{"formula": "Zn2Si5O12", "sg": "P21", "case": "(110) facet, from the bulk band edges", "xc": "ML-HSE06", "ionization energy [eV]": 8.94}
{"formula": "Ho4GeO8", "sg": "P63cm", "case": "(11-20) surface, from the bulk band edges", "xc": "ML-HSE06", "remark": "4f levels left out", "ionization energy [eV]": 5.56}
{"formula": "Sc2S3", "sg": "R-3", "case": "(10-11) surface, from the bulk band edges", "xc": "ML-HSE06", "ionization energy [eV]": 6.42}
{"formula": "BaIn2P2", "sg": "P21/c", "case": "(100) surface, from the bulk band edges", "xc": "ML-r2SCAN+rVV10", "ionization energy [eV]": 3.91}
{"formula": "Ba2YInS5", "sg": "Cmc21", "case": "(110) surface, from the bulk band edges", "xc": "ML-r2SCAN+rVV10", "ionization energy [eV]": 5.58}
{"formula": "C21H14ClNO", "sg": "P-1", "case": "(100) facet, from the bulk band edges", "xc": "ML-r2SCAN", "ionization energy [eV]": 5.27}
{"formula": "strontium zinc oxide Sr4ZnO5", "sg": "C2/m", "case": "(100) facet, from the bulk band edges", "xc": "ML-r2SCAN", "ionization energy [eV]": 3.94}
{"formula": "AgGaS2", "sg": "I-42d", "case": "(001) surface, from the bulk band edges", "xc": "ML-HSE06", "ionization energy [eV]": 6.77}
{"formula": "lanthanum actinium beryllium sulfide LaAcBeS4", "sg": "Imma", "case": "(110) facet, from the bulk band edges", "xc": "ML-HSE06", "ionization energy [eV]": 5.90}
{"formula": "C4H6BrAuB10", "sg": "P2/c", "case": "(111) facet, from the bulk band edges", "xc": "ML-r2SCAN+rVV10", "ionization energy [eV]": 6.22}
{"formula": "CuSiTeO6", "sg": "C2/c", "case": "(100) facet, from the bulk band edges", "xc": "ML-HSE06", "ionization energy [eV]": 8.57}
{"formula": "barium tin sulfide BaSn2S3", "sg": "Pm", "case": "(110) facet, from the bulk band edges", "xc": "ML-HSE06", "ionization energy [eV]": 4.29}
{"formula": "PdSiSe", "sg": "Pca21", "case": "(010) facet, from the bulk band edges", "xc": "ML-r2SCAN+rVV10", "ionization energy [eV]": 5.74}
{"formula": "Ag2SnGeO4", "sg": "I-42m", "case": "(101) facet, from the bulk band edges", "xc": "ML-HSE06", "ionization energy [eV]": 5.66}
{"formula": "Ba14La7ZrGa8O46", "sg": "Cc", "case": "(001) facet, from the bulk band edges", "xc": "ML-r2SCAN", "ionization energy [eV]": 4.34}
{"formula": "CsGeB3O7", "sg": "Pna21", "case": "(110) facet, from the bulk band edges", "xc": "ML-HSE06", "ionization energy [eV]": 8.19}
{"formula": "barium gadolinium chloride Ba2GdCl7", "sg": "P21/c", "case": "(010) facet, from the bulk band edges", "xc": "ML-HSE06", "ionization energy [eV]": 7.96}
{"formula": "LaSm3Hf6Fe4Ge2O28", "sg": "C2", "case": "(11-1) facet, from the bulk band edges", "xc": "ML-HSE06", "remark": "4f levels left out", "ionization energy [eV]": 7.16}
{"formula": "potassium indium oxide KInO", "sg": "C2/m", "case": "(11-1) facet, from the bulk band edges", "xc": "ML-HSE06", "ionization energy [eV]": 3.14}
{"formula": "Cu(BrO3)2", "sg": "P21", "case": "(001) facet, from the bulk band edges", "xc": "ML-HSE06", "ionization energy [eV]": 8.53}
{"formula": "C2S3", "sg": "Pbcn", "case": "(021) facet, from the bulk band edges", "xc": "ML-r2SCAN", "ionization energy [eV]": 5.85}
{"formula": "sodium yttrium hafnium selenide Na2Y2HfSe6", "sg": "C2/m", "case": "(112) facet, from the bulk band edges", "xc": "ML-HSE06", "ionization energy [eV]": 5.70}
{"formula": "In3PS3", "sg": "Cmc21", "case": "(110) facet, from the bulk band edges", "xc": "ML-HSE06", "ionization energy [eV]": 6.41}
{"formula": "strontium nickel sulfide SrNi2S4", "sg": "P21/m", "case": "(10-1) facet, from the bulk band edges", "xc": "ML-HSE06", "ionization energy [eV]": 5.63}